Surrogate-model predictions

According to ML-predicted r2SCAN, the B_N–V_N complex in ZrN (rock-salt) has a migration barrier of 3.62 eV.

At the ML-HSE06 level, the In interstitial [+1] in CdTe in F-43m (zinc-blende) shows a hopping barrier for long-range diffusion of 0.87 eV.

At the estimated HSE06 level, C migration by the interstitial mechanism in ZrO2 in P42/nmc (tetragonal, charge 0) shows a long-range migration barrier of 1.83 eV.

At the estimated HSE06 level, Zr on interstitial sites in charge state +1 in InP (zinc-blende) shows a hopping barrier for long-range diffusion of 1.72 eV.

At the ML-r2SCAN level, Ru migration by the vacancy mechanism in SiC in F-43m (3C, on Si's site, paired with a vacancy of Si, charge +2) shows a migration barrier of 5.98 eV.

According to ML-estimated r2SCAN, N-site O with an adjacent N vacancy carrying total charge +4 in GaN (wurtzite) has an energy barrier for diffusion (excluding formation) of 2.43 eV.

At the surrogate r2SCAN level, C_int^+4 in rutile GeO2 shows a kinetic barrier to long-range diffusion of 1.19 eV.

At the surrogate r2SCAN level, Si-site Ni with an adjacent Si vacancy in fluorite-type CoSi2 shows a long-range migration barrier of 1.77 eV.

According to ML-estimated r2SCAN, the +3 state of Cl_O bound to a nearest-neighbour O vacancy in BeO (wurtzite) has an activation energy for migration of 3.57 eV.

At the ML-estimated HSE06 level, vacancy-mediated S diffusion in ZnSe in F-43m (zinc-blende, on Se's site, paired with a vacancy of Se, charge +2) shows an activation energy for migration of 1.5 eV.

At the surrogate r2SCAN level, Ag migration by the vacancy mechanism in TiN in Fm-3m (rock-salt, on N's site, paired with a vacancy of N) shows a migration barrier of 3.57 eV.

According to ML-predicted r2SCAN, Si migration by the interstitial mechanism in WSe2 in P63/mmc (bulk 2H, charge +2) has a rate-limiting migration barrier of 1.33 eV.